Surrogate-model predictions

According to surrogate HSE06, a nearest-neighbor pair of a fluorine interstitial and a Ta_Si substitution in diamond cubic Si (space group Fd-3m) has an equilibrium binding energy at the conduction band's bottom of 1.07 eV.
According to estimated HSE06, Co on Ge's site next to Sb on Si's site in SiGe, ordered as zinc blende (the real alloy is random) has a pair binding energy (Co_Ge(0) + Sb_Si(+1) → Co_Ge–Sb_Si(+1)) of 0.4 eV.
According to surrogate HSE06, a single Al atom replacing Ga paired with the Al_In substitutional defect at nearest-neighbour distance in InGaZnO4 (space group P2/m) (an ordered alloy) has a Fermi-level-dependent binding energy at the valence band's top of 0.02 eV.
According to ML-predicted HSE06, K on Al's site next to Zn on Al's site in α-Al2O3 has a binding energy at E_F = mid-gap of -0.82 eV.
At the ML-estimated HSE06 level, the S_P-Mn_i complex in cubic GaP shows a binding energy (positive if they attract) (S_P(+1) + Mn_i(0) → S_P–Mn_i(+1)) of 0.11 eV.
At the estimated HSE06 level, C in place of one B atom next to In replacing a B atom in bulk hexagonal BN shows a complex binding energy for total charge +1 of 0.67 eV.
According to ML-predicted HSE06, a nearest-neighbor pair of Si replacing a Sn atom and S in place of one O atom in rutile SnO2 (remark: shallow levels aren't counted) has a thermodynamic charge transition level (+2/0) from the valence band of 1.61 eV.
According to surrogate HSE06, the Mg_Hf substitutional defect with the Fe_i defect as its nearest neighbour in monoclinic HfO2 has a neutral complex dissociation energy of 5.26 eV.
At the ML-predicted HSE06 level, an As atom occupying a C site next to a Cl interstitial in 3C-SiC shows a binding energy (positive if they attract) (As_C(+1) + Cl_i(-1) → As_C–Cl_i(0)) of 0.55 eV.
At the ML-estimated HSE06 level, Be substituting for In directly beside one Sr atom in place of a host In atom in zinc-blende InP shows an energy lowering upon pairing, Be_In(-1) + Sr_In(-1) → Be_In–Sr_In(-2) of -0.03 eV.
According to ML-predicted HSE06, W on interstitial sites with charge +2 in TiO2 (anatase) has a migration energy of 1.82 eV.
At the ML-predicted r2SCAN level, F(Ge) diffusing via V(Ge) with charge -1 in germanium shows an activation energy for migration of 1.32 eV.
At the ML-HSE06 level, Ar_i carrying total charge 0 in AlN (wurtzite) shows a diffusion barrier of 0.98 eV.
At the ML-predicted HSE06 level, the 1NN complex of Re on the La sublattice with the S-on-O substitution in rhombohedral LaAlO3 (space group R-3c) (remark: shallow levels aren't counted) shows a +6/+4 thermodynamic level (from VBM) of 0.95 eV.
At the ML-predicted HSE06 level, Ge on the Sr sublattice with P on the Sr sublattice as its nearest neighbour in antiferrodistortive SrTiO3 (remark: shallow levels aren't counted) shows a E(+1/-1) − E_VBM of 3.09 eV.
At the estimated HSE06 level, the Re interstitial with charge +3 in ZrO2 (space group P21/c) (monoclinic) shows an activation energy for migration of 2.96 eV.
According to ML-estimated HSE06, a gallium atom occupying an oxygen site next to an extra, interstitial nitrogen atom in α-quartz SiO2 has a binding energy in the neutral charge state of 3.5 eV.
At the surrogate HSE06 level, interstitial Cu directly beside substitutional Ta on the Al site in zinc-blende AlAs shows a reaction energy gain for Ta_Al(+2) + Cu_i(+1) → Ta_Al–Cu_i(+3) of -0.52 eV.
At the ML-estimated HSE06 level, Li at an interstitial site in the first coordination shell of a single Mo atom replacing Ga in zinc-blende GaAs (space group F-43m) shows a pair binding energy for a Fermi level at the conduction band's bottom of 0.57 eV.
According to ML-estimated HSE06, a nearest-neighbor pair of a Cl_i interstitial and a B_Hf substitution in zircon-type HfSiO4 (remark: shallow levels aren't counted) has a transition level for -1/-2 relative to the VBM of 4.58 eV.
At the estimated r2SCAN level, the 0 state of Ge_Zn bound to a nearest-neighbour Zn vacancy in ZnO (wurtzite) shows a migration barrier of 1.7 eV.
At the estimated HSE06 level, interstitial Be next to interstitial C in quartz-type GeO2 shows a binding energy at E_F = the conduction band's bottom of 2.81 eV.
According to ML-r2SCAN, interstitial manganese diffusion in YOF (space group R-3m) (rhombohedral, charge +2) has a diffusion barrier of 1.93 eV.
At the ML-HSE06 level, a complex of Ni replacing a Zr atom and the Zr vacancy in zircon, ZrSiO4 (remark: shallow levels aren't counted) shows a transition level above valence band (+1/0) of 0.77 eV.